# Estimates from a network trained on simulations for real and hypothetical materials (not first-principles results)

| Compound | Method | Interfacial energy [J m-2] |
|---|---|---|
| AlN(10-10)–VGe2 interface | ML-DFT (r2SCAN) | 2.3 |
| ZnTe(110)–CoGa3 interface | ML-DFT (r2SCAN) | 0.9 |